{"compound": "Ca₁₁Si₉As₁₆", "space_group": "P1", "method": "ML-r2SCAN meta-GGA", "static dielectric constant": 16.6}
{"compound": "ordered HfSe₀.₅S₁.₅", "space_group": "P3̄m1", "method": "ML-r2SCAN and r2SCAN+rVV10", "static dielectric constant": 27.3}
{"compound": "zinc triflate", "space_group": "P1̄", "method": "ML-r2SCAN+rVV10 and HSE06", "static dielectric constant": 3.74}
{"compound": "Ba3Sr2Ca15Se12S8", "space_group": "R-3m", "method": "ML-r2SCAN meta-GGA", "static dielectric constant": 11.3}
{"compound": "CeHfCo2Pt2F19", "space_group": "Pcca", "method": "ML-r2SCAN+U+rVV10 and HSE06", "static dielectric constant": 6.01}
{"compound": "CsAgO", "space_group": "C2", "method": "ML-r2SCAN meta-GGA", "static dielectric constant": 7.4}
{"compound": "Ba₃Ge₆O₆(CN₂)₃N₄", "space_group": "P3", "method": "ML-PBE0", "static dielectric constant": 9.1}
{"compound": "GdFeO3", "space_group": "R3c", "method": "ML-HSE06 hybrid DFT", "static dielectric constant": 26.2}